Estimates for ideal, clean interfaces

Task: estimate the ML-estimated r2SCAN+rVV10 result for orthorhombic Sr$_{2}$In$_{2}$O$_{5}$(100)/tetragonal AgGaSe$_{2}$(101).
Answer: work of separation 1.75 J m-2

Q: What does ML-estimated r2SCAN+rVV10 give for orthorhombic YSi(111)/orthorhombic Co$_{2}$Si(101)?
A: The work of separation is 3.45 J m-2.

Q: What does ML-estimated r2SCAN+rVV10 give for Ir(001)/Si-terminated RuSi(111) (caesium chloride structure) (remark: this method has passed no lab check, and failed one on pairs that react)?
A: The work of separation is 4.87 J m-2.

Q: What does ML-estimated r2SCAN+rVV10 give for α-Pt$_{2}$Si(112)/cubic Co$_{2}$MnGa(110)?
A: The work of separation is 3.92 J m-2.

Q: What does ML-estimated r2SCAN+rVV10 give for Cd(0001)/TiC(001) (rock salt structure) (remark: this method has passed no lab check, and failed one on pairs that react)?
A: The work of separation is 1.27 J m-2.

Task: estimate the ML-estimated r2SCAN+rVV10 result for cubic SrMg(100)/cubic Ge(110) (remark: this method failed a lab check: work of separation).
Answer: work of separation 1.98 J m-2

Task: estimate the ML-estimated r2SCAN+rVV10 result for Fm-3m CeO2(110) on R-3 Y6WO12(01-12).
Answer: work of separation 1.94 J m-2

Q: What does ML-estimated r2SCAN+rVV10 give for NiAl(110)/LiF(001) (rock salt structure) (remark: this method failed a lab check: a work of adhesion's change between two substrates)?
A: The work of separation is 0.37 J m-2.

Q: What does ML-estimated r2SCAN+rVV10 give for Fm-3m ScSe(100) on P21/c LaTaO4(001) (remark: this method failed a lab check: work of separation)?
A: The work of separation is 0.94 J m-2.

Q: What does ML-estimated r2SCAN+rVV10 give for Tl(0001) on SrF2(111) (fluorite structure) (remark: this method failed a lab check: a work of adhesion's change between two substrates)?
A: The work of separation is 0.3 J m-2.

Q: What does ML-estimated r2SCAN+rVV10 give for cubic Co$_{2}$MnSi(111)/tetragonal TeO$_{2}$(110) (remark: this method failed a lab check: work of separation)?
A: The work of separation is 2.38 J m-2.

Task: estimate the ML-estimated r2SCAN+rVV10 result for Pd(001) on B-ended MoB2(0001) (rhombohedral MoB2 structure) (remark: this method has passed no lab check, and failed one on pairs that react).
Answer: work of separation 4.14 J m-2

Task: estimate the ML-estimated r2SCAN+rVV10 result for cubic KMgF$_{3}$(100)/orthorhombic Bi$_{2}$TeO$_{6}$(010).
Answer: work of separation 1.14 J m-2

Task: estimate the ML-estimated r2SCAN+rVV10 result for loellingite FeAs$_{2}$(010)/rhombohedral InF$_{3}$(0001).
Answer: work of separation 0.32 J m-2

Q: What does ML-estimated r2SCAN+rVV10 give for body-centered tetragonal In(101)/rhombohedral NaLuS$_{2}$(10$\bar{1}$4) (remark: this method failed a lab check: work of separation)?
A: The work of separation is 0.49 J m-2.

Q: What does ML-estimated r2SCAN+rVV10 give for cubic CoAl$_{2}$O$_{4}$(111)/orthorhombic Ca$_{2}$SnO$_{4}$(010)?
A: The work of separation is 1.93 J m-2.

Task: estimate the ML-estimated r2SCAN+rVV10 result for hexagonal LaCu$_{2}$(10$\bar{1}$0)/B2 YAg(111).
Answer: work of separation 2.86 J m-2

Q: What does ML-estimated r2SCAN+rVV10 give for tetragonal Mo$_{2}$B(001)/tetragonal BaO$_{2}$(001) (remark: this method failed a lab check: work of separation)?
A: The work of separation is 5.01 J m-2.

Q: What does ML-estimated r2SCAN+rVV10 give for rhombohedral Pd$_{20}$Te$_{7}$(11$\bar{2}$0)/trigonal MgI$_{2}$(01$\bar{1}$1) (remark: this method failed a lab check: work of separation)?
A: The work of separation is 0.61 J m-2.

Q: What does ML-estimated r2SCAN+rVV10 give for C2/c LuNbO4(010) on P21/c LaVO4(001)?
A: The work of separation is 1.05 J m-2.

Q: What does ML-estimated r2SCAN+rVV10 give for I-42m V3S(110) on Fm-3m TiC(100)?
A: The work of separation is 4.04 J m-2.

Q: What does ML-estimated r2SCAN+rVV10 give for monoclinic ScTaO$_{4}$(110)/monoclinic ZrS$_{3}$(001)?
A: The work of separation is 0.38 J m-2.

Q: What does ML-estimated r2SCAN+rVV10 give for Pt(111)/ScB$_{2}$(10$\bar{1}$1) (aluminium diboride structure) (remark: this method has passed no lab check, and failed one on pairs that react)?
A: The work of separation is 4.19 J m-2.

Task: estimate the ML-estimated r2SCAN+rVV10 result for cubic YPo(100)/cubic YIr$_{2}$(110).
Answer: work of separation 2.6 J m-2